Machine-learning estimates, not calculations

Within ML-predicted HSE06, Mg on the Ga sublattice as a nearest neighbour of an extra Be atom between lattice sites in zinc-blende GaP is found to have a binding energy (positive if they attract) (Fermi level at mid-gap) of 1.12 eV.